Estimated by a model fitted to DFT

At the ML-estimated HSE06 level, scandium at a gallium site paired with an oxygen atom at an interstitial site in wurtzite GaN shows a binding energy (attraction positive) for Sc_Ga(0) + O_i(-2) → Sc_Ga–O_i(-2) of 0.81 eV.
According to ML-HSE06, Fe on C's site next to Sn on C's site in diamond (C) has a pair binding energy at total charge 0 of 0.04 eV.
At the ML-estimated HSE06 level, an Y atom occupying a Zn lattice site complexed with a vanadium interstitial defect in zincite (zinc(II) oxide) shows a binding energy (positive if they attract) (Y_Zn(+1) + vanadium_i(+3) → Y_Zn–vanadium_i(+4)) of -1.43 eV.
At the ML-estimated HSE06 level, the Ba_In-Be_In pair in bixbyite In2O3 shows a binding energy (positive if they attract) (Ba_In(-1) + Be_In(0) → Ba_In–Be_In(-1)) of 0.91 eV.